Estimates from a network trained on simulations for materials that may not exist (not calculations):

When Sc2NiMoS5O3 [P-1] is calculated with ML-r²SCAN+U, the density ρ is 3.77 g cm⁻³.